| Compound | Symmetry | Method | Phonon free energy Fph(100 K) [meV atom⁻¹] |
|---|---|---|---|
| CsSr3PdO6 | R-3c | ML-r2SCAN meta-GGA | 45.3 |